ML estimates.

[ML-r2SCAN] amorphous In55Si35Zn10 oxide (remark: a learned potential made the glass): ε(0) = 11
[ML-r2SCAN] amorphous SiO2/HfO2 with an oxide layer of 75% Ra and 25% Sc (remark: a learned potential made the glass; this method failed a lab check; the HfO2 is largely crystalline): ΔVt = -0.92 V